Estimates from a network trained on simulations for possibly hypothetical materials (not simulated directly).

## IGO glass (Ga:In = 51:49)
ML-r²SCAN results
remark: a learned potential made the glass
ε(0): 13.9